# A fitted model's guesses for possibly hypothetical materials

amorphous Al41Si35As4Se20 | ML-r2SCAN+rVV10 (remark: a learned potential made the glass) | gravimetric density 3.50 g/cm^3
Pd (Fm-3m), dilute V solute | ML-DFT (r2SCAN) | solution energy relative to the elemental solute -1.54 eV
SiLaMgOx glass (Si:La:Mg = 50:26:24) | ML-DFT (r2SCAN) (remark: a learned potential made the glass) | E_form -3.18 eV/atom
InSnO4 (Pm), In migration by the vacancy mechanism, charge: 3, path: the easiest | ML-HSE06 on a learned potential's paths | migration energy ΔEm 2.01 eV
Pd2CuGa (P4/mmm) | ML-DFT (r2SCAN) | Drude plasma frequency 4.71 eV
Sc3CoSn (P63/mmc), (10-13) surface plane | ML-r2SCAN+rVV10 | work function 3.59 eV
Li6CoCl8 Suzuki phase | ML-r2SCAN+U+rVV10 | hole eff. mass 2.60 m₀
orthorhombic Sr2Sn(101)/monazite-type LaVO4(011) heterostructure | ML-r2SCAN+rVV10 with HSE06 band edges | valence band lineup (film measured from the substrate) 4.47 eV
Rb2Si3Se4 (Fddd), antisite Si on the Rb sublattice (Si_Rb) | ML-DD-RSH-CAM (remark: further charges may be stable) | (1+/0) donor level above the valence band 1.38 eV
interface of Ga0.6875Al0.3125Sb with In0.5Al0.5As0.5625Sb0.4375 (substrate: GaSb(001)) | ML-HSE06 + SOC (remark: this method failed a lab check) | valence band lineup (first layer measured from the second layer) 0.38 eV
V6Cd4FeNiO16 (Amm2) | ML-r2SCAN+U and HSE06 | high-frequency dielectric constant 5.32
amorphous Nb-doped Ta2O5 (22 cation % Nb) | ML-r2SCAN+rVV10 (remark: a learned potential made the glass) | gravimetric density 6.70 g/cm^3